Properties predicted by machine learning for materials that may not exist:

Formula	Symmetry	System	Method	Remark	Result
orthorhombic Ba2CuTaTe5	Cmcm	diffusion of interstitial Cu, ion charge: 1, path: the easiest	ML-HSE06 on a learned potential's paths	-	migration energy 0.4 eV
MnNi2Pt3	Cmmm	neutral Mn vacancy, Mn-rich	ML-r2SCAN meta-GGA	-	formation energy E_f 2.6 eV
trigonal CaGeO3	P-3m1	Ca vacancy hopping, ion charge: 1, path: the easiest	ML-r2SCAN on a learned potential's paths	-	migration energy 1.5 eV
hexagonal LiO (10-10) on a rhombohedral RbErS2 (0001) substrate	-	-	ML-r2SCAN+rVV10 with HSE06 band edges	4f levels left out	hole barrier from LiO into RbErS2 -1.8 eV